Values estimated by a neural network for real and hypothetical materials (not calculations).

ML-r²SCAN run on RhPt3B (Immm), neutral Rh vacancy (V(Rh)), under rhodium-rich conditions finished: unrelaxed formation energy E_f = 1.2 eV
ML-r²SCAN run on HgNbO3 (C2/m), neutral Nb vacancy, Nb-rich finished: unrelaxed formation energy E_f = 20 eV
ML-r²SCAN run on Hf2Rh5SiB2 (P4/mbm), neutral Rh vacancy, Rh-rich finished: unrelaxed formation energy E_f = 2.4 eV
ML-r²SCAN run on Ta2Pd3S8 (Pbam), neutral Pd vacancy (V(Pd)), under palladium-rich conditions finished: unrelaxed formation energy E_f = 3.1 eV
ML-r²SCAN run on BaLu2O4 (Pnma), neutral O vacancy (V(O)), under oxygen-rich conditions finished: unrelaxed formation energy E_f = 7 eV
ML-r²SCAN run on ScPt3 (Pm-3m), neutral Sc vacancy (V(Sc)), under scandium-rich conditions finished: unrelaxed formation energy E_f = 6 eV
ML-r²SCAN run on WMnAs2 (P63/mmc), neutral As vacancy, As-rich finished: unrelaxed formation energy E_f = 2.9 eV
ML-r²SCAN run on Sr2PrTa3O11 (Immm), neutral Ta vacancy (V(Ta)), under tantalum-rich conditions finished: unrelaxed formation energy E_f = 20 eV